A machine-learned model estimated all of the following values to approximate the stated functional; they are not calculations or measurements. Some random noise has been added.

With exchange and correlation described by ML-r2SCAN, the segregation energy for the F_i defect located at the Si(001)/HfGe (FeB type) boundary (remark: an idealized interface) is -2.5 eV.
In this work, the pair binding energy (energy of the isolated neutral defects minus that of the neutral pair) for the nearest-neighbour pair of Ta occupying one Zn site and a vacancy left by a missing Zn atom in wurtzite ZnO at the ML-HSE06 level is about 4.1 eV.
If you need the pair binding energy (neutral charge states, negative if unbound) for a single Ag interstitial and an extra Pt atom between lattice sites on neighbouring sites in hexagonal La2O3, ML-HSE06 gives 1.56 eV.
Turning to substitutional Sb at the Si(111) face beneath a layer of YSb (remark: an idealized interface), the ML-r2SCAN interface segregation energy (lowest-energy interface site minus semiconductor bulk site) amounts to -2.7 eV.
For reference, the ML-r2SCAN+rVV10 relaxed separation energy per unit area for the interface between V(110) and LiTaO3(10-10) (lithium niobate structure) containing N at a coverage of 0.41 ML (remark: this method failed a lab check: a work of adhesion's change between two substrates) is 1.75 J/m².
The ML-r2SCAN result for the interfacial segregation energy (energy at the preferred interface site, taking the semiconductor interior as zero) of substitutional Ga at an interface site in the Li (bcc)/Si(111) stack (remark: an idealized interface) is -0.69 eV.
Using ML-HSE06, we find that the binding energy for a defect pair in fluorite CaF2 with substitutional Ti on the Ca site next to the C-on-F substitution (remark: all defects neutral) is about 4.91 eV.
Note on the Ag(111)/TaN-ended ε-Fe2N-type Ta2N(11-21) junction incorporating B impurities at 7.8e14 cm⁻² (remark: not checked against measurements): relaxed work of separation with ML-r2SCAN is 2.0 J/m2.
In this work, the dopant segregation energy for Sc at an interstitial site placed at the IrGe (MnP type)-on-Si(111) interface (remark: an idealized interface) at the ML-r2SCAN level is about -3.6 eV.
ML-HSE06 | substitutional P immediately neighbouring a single Ni interstitial in germanium | pair binding energy (neutral charge states, negative if unbound) | 0.86 eV
The predicted relaxed work of separation for Ir(111) on rutile-type RuO2(101) with H at an areal density of 11.3 nm^-2 trapped beneath the film (remark: not checked against measurements), using ML-r2SCAN, is about 1.1 J/m2.
Evaluating the defect-pair binding energy for the nearest-neighbour pair of a single Mn interstitial and Al occupying one Ge site in Ge (remark: all defects neutral) with ML-HSE06 gives about 1.4 eV.
For the work of separation after relaxation for the Au(111)/HfO2(-111) (baddeleyite structure) junction incorporating C at 2/3 monolayer coverage (remark: this method failed a lab check: a work of adhesion's change between two substrates), the ML-r2SCAN+rVV10 value is about 0.49 J/m2.
With ML-r2SCAN, the film-substrate work of separation (including relaxation, with the impurity remaining on the surface where it is more stable) for the Mo(110)/BaO-ended cubic perovskite-type BaTiO3(001) interface after the addition of an amount of Zr equivalent to 0.44 ML (remark: not checked against measurements) is 1.3 J/m2.
The ML-r2SCAN functional places the bulk-to-interface segregation energy for the Na interstitial at the plane of contact between Re (hcp) and Si(001) (remark: an idealized interface) at -1.2 eV.
At the ML-HSE06 level, the total vacancy-dopant binding energy for a complex of one vacancy and two Be and one P on adjoining lattice sites in Ge (remark: all defects neutral) is 2.61 eV.
Turning to CuZn(110) on C40-type TaSi2(11-21) with O at 0.65 monolayer coverage trapped beneath the film (remark: this method has passed no lab check, and failed one on pairs that react), the ML-r2SCAN+rVV10 relaxed work of separation (impurity left on the energetically preferred surface) amounts to about 0.61 J/m2.
